Calculated results with some random noise added

approximate HSE06 run on wurtzite GaN, Ca_Ga-Sn_Ga complex finished: charge-conserving binding energy for Ca_Ga(-1) + Sn_Ga(+1) → Ca_Ga–Sn_Ga(0) = 0.26 eV
approximate HSE06 run on α-Al2O3, complex of a Ge atom occupying an Al site and a vacancy on the Al site (remark: Ge_Al–v_Al can rearrange into a lower defect; v_Al can rearrange into a lower defect) finished: binding energy (positive if they attract) (Ge_Al(+1) + v_Al(-1) → Ge_Al–v_Al(0)) = 0.96 eV
approximate HSE06 run on monoclinic Ga2O3, Be on Ga's site next to interstitial Ga (remark: Be_Ga–Ga_i(+2) has rearranged away from the named sites) finished: binding energy (Fermi level at the host's own trapped hole's level) = 1.81 eV
approximate HSE06 run on periclase (MgO), F_O-H_i pair finished: binding energy (positive if they attract) (F_O(+1) + H_i(+1) → F_O–H_i(+2)) = -0.46 eV